# Output of a DFT surrogate for materials that may not exist (not calculations)

[ML-HSE06] amorphous La47Al42Si11 oxide (remark: a learned potential made the glass): estimated band gap including tail states = 5.28 eV
[ML-r2SCAN] non-crystalline SiMgOx (Si:Mg = 64:36) (remark: a learned potential made the glass): estimated band gap including tail states = 4.35 eV
[ML-HSE06] amorphous Al57Y19Ta16Si8 oxide (remark: a learned potential made the glass): estimated band gap including tail states = 5.23 eV
[ML-HSE06] non-crystalline SiMgScOx (Si:Mg:Sc = 67:21:12) (remark: a learned potential made the glass): estimated band gap including tail states = 5.62 eV
[ML-r²SCAN+D3] non-crystalline Ge–As–S (4 at.% Ge, 7 at.% As and 89 at.% S) (remark: a learned potential made the glass): estimated Eg excluding tail states = 2.43 eV
[ML-r²SCAN+D3] amorphous Ge25As28Te41Se6 (remark: a learned potential made the glass): estimated Eg excluding tail states = 1.06 eV
[ML-HSE06] non-crystalline Ge–As–S (23 at.% Ge, 21 at.% As and 56 at.% S) (remark: a learned potential made the glass): estimated Eg excluding tail states = 2.65 eV
[ML-r2SCAN] non-crystalline Si-Mg-Y-O-N (cation ratio Si:Mg:Y = 79:15:6, N/(N+O) = 0.37) (remark: a learned potential made the glass): estimated band gap including tail states = 3.50 eV
[ML-r²SCAN+D3] non-crystalline Al–Sb–Se (7 at.% Al, 40 at.% Sb and 53 at.% Se) (remark: a learned potential made the glass): estimated Eg excluding tail states = 1.43 eV
[ML-r2SCAN] non-crystalline Ge-Sr-O-N (cation ratio Ge:Sr = 53:47, N/(N+O) = 0.4) (remark: a learned potential made the glass): estimated band gap including tail states = 2.53 eV
[ML-r²SCAN+D3] non-crystalline Si–Te (37 at.% Si and 63 at.% Te) (remark: a learned potential made the glass): estimated Eg excluding tail states = 1.38 eV
[ML-HSE06] non-crystalline Ga–Ge–As–Se–S (10 at.% Ga, 11 at.% Ge, 25 at.% As, 48 at.% Se and 6 at.% S) (remark: a learned potential made the glass): estimated Eg excluding tail states = 2.15 eV
[ML-HSE06] non-crystalline TaSiYTiOx (Ta:Si:Y:Ti = 49:35:11:5) (remark: a learned potential made the glass): estimated band gap including tail states = 4.80 eV
[ML-HSE06] non-crystalline Pt–Ge (54 at.% Pt and 46 at.% Ge) (remark: a learned potential made the glass): estimated Eg excluding tail states = 2.57 eV
[ML-HSE06] non-crystalline SiS (atomic ratio Si:S = 10:90) (remark: a learned potential made the glass): estimated Eg excluding tail states = 3.41 eV
[ML-r2SCAN] amorphous Al54Si43Y3 oxide (remark: a learned potential made the glass): estimated band gap including tail states = 4.50 eV